README: all listed values are machine-learned estimates of what the stated method would give and should not be cited as calculations or measurements. Some random noise has been added.

If ML-r2SCAN is used for the Sc(0001)/VB(101) (CrB structure) interface with O at an areal density of 13.3 nm^-2 (remark: not checked against measurements), the resulting impurity-modified work of separation is 2.02 J/m2.
As for an interface holding 1.2e15 atoms/cm² of H between Rh(001) and Al2O3(0001) (corundum structure) (remark: this method failed a lab check: a work of adhesion's change between two substrates), the work of separation with ML-r2SCAN+rVV10 comes out at about 1.3 J/m².
Note on an overlayer of Nb(110) on CuAl2-type Ta2B(101) with a sheet density of 6.9e14 O atoms per cm² at the buried interface (remark: this method has passed no lab check, and failed one on pairs that react): relaxed separation work with ML-r2SCAN+rVV10 is about 3.1 J/m2.
The ML-r2SCAN+rVV10 number for the work of separation (relaxed, with the impurity staying on whichever surface gives the lower energy) of a layer of Tl(0001) on a substrate of MoSi2(101) (molybdenum disilicide structure) with 3.2 atoms of B per square nanometre sandwiched between them (remark: this method has passed no lab check, and failed one on pairs that react) is about 1.2 J/m2.
With ML-r2SCAN+rVV10, the work of separation for Ir(111) on rutile-type RuO2(110) with S at a dose of 1.0e15 cm^-2 between them (remark: this method has passed no lab check, and failed one on pairs that react) is 0.6 J/m2.
The ML-r2SCAN+rVV10 relaxed interfacial work of separation for the Ni(111)/ZrO2(111) (baddeleyite structure) junction incorporating 0.60 ML of C (remark: this method failed a lab check: a work of adhesion's change between two substrates) is about 0.7 J/m2.
The ML-r2SCAN number for the relaxed separation work of the Tl(0001)/CrB-type NbB(111) interface after the addition of Mn at a dose of 7.3e14 cm^-2 (remark: not checked against measurements) is 1.83 J/m2.
Result for the Cu(111)/Fe2P-type Pd2Si(0001) stack with Al at 12.5 atoms per nm² between the layers (remark: not checked against measurements), ML-r2SCAN level, interfacial work of separation: 2.7 J/m2.
For an overlayer of CuPd(110) on fluorite-type PbF2(111) with N at 2.5 atoms per nm² at the buried interface (remark: not checked against measurements), we find the ML-r2SCAN work of adhesion (energy per area to part the interface into relaxed surfaces, leaving the impurity where the energy is lower) to be about 0.3 J/m².
Within the ML-r2SCAN+rVV10 approximation, the relaxed film-substrate work of separation for the interface between Au(001) and zircon-type HfSiO4(100) containing 0.56 ML of O (remark: this method failed a lab check: a work of adhesion's change between two substrates) takes the value about 1.2 J/m2.
ML-r2SCAN+rVV10 separation energy per unit area (after relaxation, impurity kept on the side that minimizes the energy) for S-ended 211 MAX-type Ti2SC(0001) covered first with 4.5e14 atoms/cm² of Cl and then with W(110) (remark: this method has passed no lab check, and failed one on pairs that react): 0.60 J/m2.
ML-r2SCAN+rVV10 relaxed separation energy per unit area for Bi(0001) bonded to Pd2Si(10-11) (Fe2P structure) with O at an areal density of 7.8 nm^-2 in between (remark: this method has passed no lab check, and failed one on pairs that react): about 1.0 J/m².
Result for the W(110)/LaAlO3(10-14) (rhombohedral perovskite structure) boundary decorated with 7.4 H atoms per square nanometre (remark: not checked against measurements), ML-r2SCAN level, interfacial work of separation (both surfaces relaxed, impurity retained by the one that binds it more strongly): 0.9 J/m².
According to ML-r2SCAN+rVV10, the relaxed separation work for the interface between Rh(111) and PdCoO2(01-12) (delafossite structure) containing Cl at 0.42 monolayer coverage (remark: this method has passed no lab check, and failed one on pairs that react) equals 0.7 J/m2.
In the ML-r2SCAN+rVV10 description of Re(0001) deposited over B at a coverage of 1/4 ML on TiC(110) (rock salt structure) (remark: this method has passed no lab check, and failed one on pairs that react), the work of separation (relaxed, with the impurity staying on whichever surface gives the lower energy) is 4.5 J/m2.
ML-r2SCAN+rVV10 | Ce(111) bonded to ZrC(001) (rock salt structure) with a sheet density of 9.0e14 Zr atoms per cm² in between (remark: this method has passed no lab check, and failed one on pairs that react) | relaxed separation work | 2.0 J/m2
In ML-r2SCAN, the relaxed work of separation associated with the Al3Sc(111)/FeB-type TiSi(001) interface after the addition of C at 13.5 atoms per nm² (remark: not checked against measurements) is 1.93 J/m2.
Using ML-r2SCAN+rVV10, we find that the relaxed work of separation for the NiAl(110)/Li2O(110) (antifluorite structure) boundary decorated with a sheet density of 7.9e14 H atoms per cm² (remark: this method failed a lab check: a work of adhesion's change between two substrates) is 1.0 J/m².
